Estimated by a model fitted to DFT

* β-Si3N4, Zn on Si's site next to a vacancy of N: surrogate HSE06 binding energy (attraction positive) for Zn_Si(-1) + v_N(+3) → Zn_Si–v_N(+2) 3.1 eV
* CuAu-I ordered InGaAs2, nearest-neighbor pair of tin in place of one gallium atom and carbon on the arsenic site, an ordered alloy: ML-estimated HSE06 charge-neutral pair binding energy 1.07 eV
* hafnon, HfSiO4, complex of interstitial hydrogen and a nitrogen interstitial: ML-estimated HSE06 binding energy (positive if they attract) (H_i(+1) + N_i(+3) → H_i–N_i(+4)) -0.82 eV
* 3C-SiC (F-43m), complex of Re in place of one C atom and substitutional Sn on the Si sublattice: ML-estimated HSE06 stabilization energy of the pair in Re_C(0) + Sn_Si(0) → Re_C–Sn_Si(0) 0.23 eV
* zinc-blende GaP (F-43m), Al on Ga's site next to Cl on P's site: ML-predicted HSE06 binding energy at E_F = the valence band's top 0.15 eV
* A-type La2O3, strontium substituting for lanthanum beside lutetium on the lanthanum site: estimated HSE06 binding energy (positive if they attract) (Fermi level at mid-gap) 0.09 eV
* diamond cubic Si (Fd-3m), substitutional Pt on the Si site adjacent to the Si interstitial: ML-estimated HSE06 binding energy for E_F pinned at the valence band's top 1.42 eV
* wurtzite ZnO (P63mc), interstitial K atom as a nearest neighbour of one Fe atom in an interstitial position: ML-HSE06 binding energy (positive if they attract) (Fe_i(+1) + K_i(+1) → Fe_i–K_i(+2)) -0.37 eV
* low quartz (SiO2), Li_i-Li_i pair: surrogate HSE06 complex binding energy with E_F at the conduction band's bottom 0.38 eV
* monoclinic ZrO2, tungsten on the zirconium site beside indium replacing a zirconium atom: ML-HSE06 binding energy (attraction positive) for In_Zr(0) + W_Zr(+2) → In_Zr–W_Zr(+2) 0.25 eV
* α-Al2O3, Cd_Al-Zr_Al complex: surrogate HSE06 binding energy of the pair in charge state +1 0.27 eV
* rock-salt MgO, interstitial Cu next to Cd on the Mg sublattice: surrogate HSE06 binding energy (positive if they attract) (Fermi level at mid-gap) 0.19 eV
* molybdenite (MoS2) (P63/mmc), Cu_i-N_i complex: surrogate HSE06 reaction energy gain for Cu_i(+1) + N_i(-1) → Cu_i–N_i(0) 1.17 eV
* zinc-blende GaAs (F-43m), complex of Sc occupying one Ga site and a vacancy left by a missing As atom at nearest-neighbour separation: ML-estimated HSE06 binding energy with the Fermi level at the valence band's top 0.37 eV
* β-Ga2O3, Mo_Ga-H_i complex: surrogate HSE06 charge-conserving binding energy for Mo_Ga(+1) + H_i(+1) → Mo_Ga–H_i(+2) -0.32 eV
* sphalerite ZnTe, complex of Cl occupying one Te site and Na occupying one Zn site at nearest-neighbour separation: estimated HSE06 binding energy at E_F = mid-gap 1.02 eV